Machine-learning estimates, not calculations

According to ML-estimated r²SCAN+rVV10, a film of TbHg (111) (Pm-3m) on Cu (110) (Fm-3m) has a W_sep of 2.68 J m-2.